Machine-learning estimates, not calculations

{"compound": "Al", "space_group": "Fm-3m", "system": "B migration by the vacancy mechanism, fcc, on Al's site, paired with a vacancy of Al", "method": "estimated r2SCAN", "migration barrier [eV]": 1.29}
{"compound": "SnO", "space_group": "P4/nmm", "system": "Pt hopping between interstitial positions, tetragonal, +2 charge state", "method": "surrogate HSE06", "migration barrier [eV]": 1.19}
{"compound": "GeO2", "space_group": "P3_121", "system": "Sb hopping between interstitial positions, α-quartz, +5 charge state", "method": "ML-predicted r2SCAN", "migration barrier [eV]": 1.59}
{"compound": "ZrSiO4", "space_group": "I41/amd", "system": "Al migration by the interstitial mechanism, zircon-type, charge +1", "method": "ML-estimated HSE06", "migration barrier [eV]": 1.28}
{"compound": "CoSi2", "space_group": "Fm-3m", "system": "B migration by the vacancy mechanism, fluorite-type, on Co's site, paired with a vacancy of Co", "method": "ML-estimated r2SCAN", "migration barrier [eV]": 2.44}
{"compound": "GaAs", "system": "Re hopping between interstitial positions, +3 charge state", "method": "ML-estimated r2SCAN", "migration barrier [eV]": 1.42}
{"compound": "Y2O3", "space_group": "Ia-3", "system": "Sc hopping between interstitial positions, bixbyite, +1 charge state", "method": "estimated HSE06", "migration barrier [eV]": 1.64}
{"compound": "Ge", "system": "Hf hopping between interstitial positions, +1 charge state", "method": "ML-r2SCAN", "migration barrier [eV]": 1.81}